Estimated by a model fitted to DFT

formula, theory, remark, work of separation [J m⁻²]
rhombohedral HgIn(10-14)/cubic VN(100) interface, ML-r2SCAN+rVV10, -, 0.97
tetragonal LaCuOSe(100)/cubic CdS(110) interface, ML-r2SCAN+rVV10, -, 0.66
Pm-3n W(100) on P63/mmc Ti(0001), ML-r2SCAN+rVV10, -, 5.42
RuSi(110) covered by Ag(111), ML-r2SCAN+rVV10, "this method has passed no lab check, and failed one on pairs that react", 2.26
TiAl-terminated Ti3AlN(001) covered by Bi(0001), ML-r2SCAN+rVV10, "this method has passed no lab check, and failed one on pairs that react", 1.13
tetragonal PdHg(111)/orthorhombic InOF(101) interface, ML-r2SCAN+rVV10, this method failed a lab check: work of separation, 0.88
rhombohedral RbLuO2(0001)/tetragonal KN3(100) interface, ML-r2SCAN+rVV10, -, 0.31
Cmcm LaRh(010) on I4/mcm Ta2Si(211), ML-r2SCAN+rVV10, -, 2.54
P6322 Ni3N(10-11) on P212121 BaGeO3(001), ML-r2SCAN+rVV10, this method failed a lab check: work of separation, 1.36
P6/mmm SrPd5(11-21) on Immm Ti3B4(001), ML-r2SCAN+rVV10, -, 3.95
C2/c Cu6Sn5(001) on P4/mmm FePt(001), ML-r2SCAN+rVV10, -, 3.39
hexagonal LaCu2(0001)/α-Ga(111) interface, ML-r2SCAN+rVV10, -, 2.49